The (103) face of tetragonal ScMnCr4IrRh4 (I4/mmm) was studied in ML-r2SCAN meta-GGA, where its γ_surf equals 2.2 J m-2.